# Values estimated by a neural network for materials that may not exist (not simulated directly)

C9H15CoNO7P2 (Cc, No. 9) by ML-r²SCAN+rVV10 -> stiffness coefficient c66 14.1 GPa